Machine-learning estimates, not calculations

According to estimated r2SCAN+rVV10, a film of cubic Mo3Ge(100) on monoclinic ScTaO4(010) (remark: this method failed a lab check: work of separation) has a work of separation of 1.67 J/m².

At the estimated r2SCAN+rVV10 level, a film of rhombohedral Ga7Te10(01-12) on rhombohedral CuAlO2(11-20) shows a work of separation of 0.64 J/m².

At the estimated r2SCAN+rVV10 level, a film of cubic LaRh2(110) on tetragonal TiGa3(112) shows a work of separation of 3.17 J/m².

According to estimated r2SCAN+rVV10, a film of orthorhombic Y3Ge4(001) on monoclinic Co2Al9(101) has a work of separation of 2.22 J/m².

At the estimated r2SCAN+rVV10 level, a film of CsCl-type TiRe(100) on cubic LuMg(100) shows a work of separation of 4.27 J/m².

According to estimated r2SCAN+rVV10, Cmcm BaPd(111) on Ama2 Sr2GeSe4(100) (remark: this method failed a lab check: work of separation) has a work of separation of 1.13 J/m².

At the estimated r2SCAN+rVV10 level, a film of zircon-type HfSiO4(100) on rhombohedral TlErS2(0001) shows a work of separation of 0.24 J/m².

At the estimated r2SCAN+rVV10 level, a film of trigonal Co2AlSi2(0001) on orthorhombic ScAlN2(010) [wurtzite (10-10)] (remark: this method failed a lab check: work of separation) shows a work of separation of 2.25 J/m².